Estimated by a model fitted to DFT

According to ML-predicted HSE06, the H_i-Li_i pair in α-SnO in P4/nmm has an equilibrium binding energy at the valence band's top of -0.03 eV. At the estimated HSE06 level, Ti on the Zr sublattice adjacent to substitutional S on the O site in monoclinic ZrO2 shows a binding energy (positive if they attract) (between neutral defects) of 0.64 eV. At the ML-predicted HSE06 level, substitutional Na on the W site in the first coordination shell of Nb substituting for W in tungstenite (WS2) in P63/mmc shows a fixed-charge binding energy for Na_W(-1) + Nb_W(-1) + 2 h⁺ → Na_W–Nb_W(0) of 0.29 eV. According to ML-predicted HSE06, interstitial Cr paired with a single Cd atom replacing Ga at nearest-neighbour distance in wurtzite GaN has an energy lowering upon pairing, Cd_Ga(-1) + Cr_i(+1) → Cd_Ga–Cr_i(0) of 0.92 eV. According to ML-predicted HSE06, Ni on the Ga sublattice in the first coordination shell of interstitial Mn in zinc-blende GaSb has a binding energy in the neutral charge state of 0.92 eV. At the ML-HSE06 level, the Ge_Sr-Cr_i pair in antiferrodistortive SrTiO3 shows a reaction energy gain for Ge_Sr(+2) + Cr_i(+3) → Ge_Sr–Cr_i(+5) of 0.35 eV. According to estimated HSE06, the Cd_W-Zn_W complex in 2H-WSe2 in P63/mmc has a binding energy (positive if they attract) (between neutral defects) of 0.94 eV. At the ML-estimated HSE06 level, the nearest-neighbour configuration of one Ga atom in place of a host La atom and a single Ga atom replacing La in hexagonal La2O3 shows a binding energy when E_F lies at mid-gap of 0.22 eV. According to ML-estimated HSE06, substitutional Ca on the Zr site adjacent to substitutional W on the Zr site in HfZrO4 in Pc (an ordered alloy) has a binding energy associated with Ca_Zr(-2) + W_Zr(+2) → Ca_Zr–W_Zr(0) of 0.85 eV. According to ML-predicted HSE06, Be on Si's site next to Pt on Si's site in silicon has a binding energy evaluated at the valence band's top of 1.93 eV. According to ML-estimated HSE06, the W-on-Hf substitution as a nearest neighbour of one O atom in an interstitial position in polar orthorhombic HfO2 has a binding energy (Fermi level at the host's own trapped hole's level) of -1.22 eV. At the ML-HSE06 level, the Fe_Ge-Pd_Ge pair in SiGe, ordered as zinc blende (the real alloy is random) shows a binding energy for Fe_Ge(+1) + Pd_Ge(0) → Fe_Ge–Pd_Ge(+1) of 0.32 eV.